Estimated by a model fitted to DFT

At the ML-r2SCAN+rVV10 level, a cubic Ba2MgWO6(110)/cubic ZrOS(110) stack shows a work of separation of 1.65 J/m².
At the ML-r2SCAN+rVV10 level, a cubic InSb(110)/hexagonal CaP(10-10) stack shows a work of separation of 0.98 J/m².
At the ML-r2SCAN+rVV10 level, a cubic LaZn(110)/orthorhombic ScSi(010) stack shows a work of separation of 1.73 J/m².
According to ML-r2SCAN+rVV10, an antifluorite Ir2P(111)/hexagonal TiSe(10-10) stack has a work of separation of 2.33 J/m².
According to ML-r2SCAN+rVV10, a tetragonal TiAl3(001)/orthorhombic CuSe2(101) stack has a work of separation of 3.06 J/m².
At the ML-r2SCAN+rVV10 level, the Pd(001)–Pd2Si(0001) interface (remark: this method has passed no lab check, and failed one on pairs that react) shows a work of separation of 3.38 J/m².
At the ML-r2SCAN+rVV10 level, C2/m Ta2Te3(20-1) on P-3m1 Zr5Te6(11-20) shows a work of separation of 0.62 J/m².
According to ML-r2SCAN+rVV10, Fm-3m InTe(100) on Fd-3m YRh2(100) has a work of separation of 2.28 J/m².
According to ML-r2SCAN+rVV10, a monoclinic Pt3Si(10-1)/rhombohedral NaInS2(10-14) stack (remark: this method failed a lab check: work of separation) has a work of separation of 1.02 J/m².
According to ML-r2SCAN+rVV10, a scheelite-type CaZnF4(101)/monoclinic HgCdO2(11-1) stack has a work of separation of 0.83 J/m².
At the ML-r2SCAN+rVV10 level, P4/nmm PrOI(001) on Fd-3m Si(100) shows a work of separation of 0.36 J/m².
According to ML-r2SCAN+rVV10, a hexagonal Nb3S4(10-10)/D8m W5Si3(110) stack has a work of separation of 2.02 J/m².